Co3Sn(PO4)6 (P1); ML-r2SCAN+U; stiffness coefficient c33: 85 GPa
Sc2PtHg2 (I4/mmm); ML-DFT-r2SCAN; unscreened Drude plasma frequency ħω_p: 4.76 eV
TiCuAlSi (P4/nmm); ML-DFT-r2SCAN; Poisson ratio: 0.243
MgGaF5 (C2/c), vacant F site (Va_F); ML-DFT-HSE06 (remark: further charges may be stable); charge-state transition level (1+/0) under the CBM: 2.17 eV